Approximate values from a learned model for materials that may not exist (not calculations):

- ordered In0.5Ga0.5As [I-42d, No. 122], Ga-site Mg: ML-DFT-HSE06 (remark: further charges may be stable) transition level ε(0/1-) measured from the VBM 0.02 eV
- Ca2Cd2P2Se [R-3m, No. 166], vacancy on the Se sublattice: ML-DFT-HSE06 (remark: further charges may be stable) transition level ε(0/1-) measured from the VBM 2.05 eV
- ordered GaAs0.875P0.125 [F-43m, No. 216], Ga-site Hf: ML-r2SCAN with HSE06 band edges (remark: further charges may be stable) transition level ε(0/1-) measured from the VBM 1.63 eV
- BaMgO2 [Cmcm, No. 63], O-site Cl: ML-r2SCAN with HSE06 band edges (remark: further charges may be stable) transition level ε(0/1-) measured from the VBM 4.83 eV
- La2MgZnTe5 [Cmc21, No. 36], Zn-site Li: ML-DFT-HSE06 (remark: further charges may be stable) transition level ε(0/1-) measured from the VBM 0.00 eV
- Y2Mo3O12 [Pba2, No. 32], interstitial H: ML-DFT-HSE06 (remark: further charges may be stable) transition level ε(0/1-) measured from the VBM 4.78 eV
- Ag2CdSiTe2Se2 [C2, No. 5], Te-site Fe: ML-DFT-HSE06 (remark: further charges may be stable) transition level ε(0/1-) measured from the VBM 0.76 eV
- β-Zr2N2S, N-site C: ML-r2SCAN with HSE06 band edges (remark: further charges may be stable) transition level ε(0/1-) measured from the VBM 0.43 eV
- Ba3HfSe5 [C2/c, No. 15], Se-site P: ML-DFT-HSE06 (remark: further charges may be stable) transition level ε(0/1-) measured from the VBM 0.76 eV
- NiO [P63mc], Ni vacancy: ML-PBE0 (remark: further charges may be stable) transition level ε(0/1-) measured from the VBM 0.90 eV
- Te2SO7 [Pmn21, No. 31], Te-site vanadium: ML-r2SCAN+rVV10 with HSE06 band edges (remark: further charges may be stable) transition level ε(0/1-) measured from the VBM 2.38 eV
- Cs3In5Ga4 [I-4m2], Sn on In's site: ML-DFT-HSE06 (remark: further charges may be stable) transition level ε(0/1-) measured from the VBM 0.49 eV
- RaO2 [I4/mmm], C on O's site: ML-r2SCAN with HSE06 band edges (remark: further charges may be stable) transition level ε(0/1-) measured from the VBM 3.56 eV
- Cu2MgSiSeS3 [Cm, No. 8], Mg-site Li: ML-DFT-HSE06 (remark: further charges may be stable) transition level ε(0/1-) measured from the VBM 0.14 eV
- Sr4Sn3O10 [R-3m], Sr on Sn's site: ML-DFT-HSE06 (remark: further charges may be stable) transition level ε(0/1-) measured from the VBM 0.84 eV
- CdInPSe [R3m, No. 160], In-site Mn: ML-DFT-HSE06 (remark: further charges may be stable) transition level ε(0/1-) measured from the VBM 0.36 eV
- BeCl2 [Ibam, No. 72], Be-site Hf: ML-r2SCAN+rVV10 with HSE06 band edges (remark: further charges may be stable) transition level ε(0/1-) measured from the VBM 6.81 eV
- YBO2Se [Cmc21, No. 36], B-site Al: ML-r2SCAN with HSE06 band edges (remark: further charges may be stable) transition level ε(0/1-) measured from the VBM 2.89 eV
- LaNbO4 [C2/c], W on Nb's site: ML-DD-RSH-CAM (remark: further charges may be stable) transition level ε(0/1-) measured from the VBM 5.77 eV
- LaBe2NbN4 [Pmn21, No. 31], La-site Ca: ML-r2SCAN with HSE06 band edges (remark: further charges may be stable) transition level ε(0/1-) measured from the VBM 0.34 eV
- ordered Mg0.5Zn0.5Se [Pna21, No. 33], Mg-site B: ML-r2SCAN+rVV10 with HSE06 band edges (remark: further charges may be stable) transition level ε(0/1-) measured from the VBM 2.69 eV
- ordered GaAs0.5P0.5 [P-4m2, No. 115], Ga-site In: ML-r2SCAN with HSE06 band edges (remark: further charges may be stable) transition level ε(0/1-) measured from the VBM 2.09 eV
- MgCd2ZnSe4 [I-4, No. 82], Mg-site Cu: ML-DFT-HSE06 (remark: further charges may be stable) transition level ε(0/1-) measured from the VBM 1.03 eV
- Au2(Se2O5)(SeO3)2 [C2/c, No. 15], interstitial H: ML-DFT-HSE06 (remark: further charges may be stable) transition level ε(0/1-) measured from the VBM 2.76 eV
- SiB3 [Imma, No. 74], Si-site C: ML-r2SCAN with HSE06 band edges (remark: further charges may be stable) transition level ε(0/1-) measured from the VBM 1.65 eV
- AgBiSiS4 [I-4], S vacancy: ML-DD-RSH-CAM (remark: further charges may be stable) transition level ε(0/1-) measured from the VBM 2.06 eV
- BaZn2(AsO4)2 [P21/c], Cl on O's site: ML-DFT-HSE06 (remark: further charges may be stable) transition level ε(0/1-) measured from the VBM 3.29 eV
- ZnS [P63mc, No. 186], antisite Zn on the S sublattice: ML-DFT-HSE06 (remark: further charges may be stable) transition level ε(0/1-) measured from the VBM 2.91 eV
- Li5ReO6 [C2/m, No. 12], Re-site Mo: ML-r2SCAN with HSE06 band edges (remark: further charges may be stable) transition level ε(0/1-) measured from the VBM 1.28 eV
- Ca4GeTe5 [R-3m, No. 166], vacancy on the Ge sublattice: ML-DD-RSH-CAM (remark: further charges may be stable) transition level ε(0/1-) measured from the VBM 0.17 eV
- cotunnite SrF2, native F interstitial: ML-r2SCAN with HSE06 band edges (remark: further charges may be stable) transition level ε(0/1-) measured from the VBM 2.62 eV
- Mg4TiZnO7 [P21, No. 4], Zn-site Fe: ML-DFT-HSE06 (remark: further charges may be stable) transition level ε(0/1-) measured from the VBM 4.52 eV